Values estimated by a neural network for materials that may not exist (not simulated directly).

Li3Mn3Sn2 (space group P41212)
functional: ML-DFT (r2SCAN)
real part of the dielectric function at 633 nm: 1.4

Ca2AlOsO6 (space group P21/c)
functional: ML-hybrid DFT (HSE06)
sub-bandgap reflectance: 0.136

Al4Ga2TeSe2S6 (space group I41md)
functional: ML-DFT (r2SCAN)
estimated band gap volume deformation potential: -0.05 eV

Ta12MnO33 (space group Cm)
functional: ML-DFT (r2SCAN)
magnetic moment: 0.032 μB per atom

Pd2Zn3In (space group P6/mmm)
functional: ML-DFT (r2SCAN)
plasmonic figure of merit −ε′/ε″ at 633 nm: 0.58

Ag2CdGeS4 (space group I-42m)
functional: ML-DFT (r2SCAN)
highest shear-mode piezoelectric charge coefficient: 16.4 pC/N

R-3m HgIn(01-12)/Pm-3m TbMg(100) junction, fit 2
functional: ML-r2SCAN+rVV10
work function difference (film minus the substrate): 1.20 eV

Pt5AuZn4 (space group P4/mmm)
functional: ML-DFT (r2SCAN)
DOS at E_F: 0.264 per eV per atom

Mn4AuCu2 (space group R-3m)
functional: ML-DFT (r2SCAN)
DOS at E_F: 0.430 per eV per atom

zinc pyroarsenate (Zn2As2O7) (space group C2/m)
functional: ML-DFT (r2SCAN)
elastic modulus c44: 48.6 GPa

Cr2TaO6 (space group P42/mnm)
functional: ML-hybrid DFT (HSE06)
max. atomic moment: 2.19 Bohr magnetons

Ag8As3Se (space group Pmma)
functional: ML-DFT (r2SCAN)
magnetic moment: 0.000 μB per atom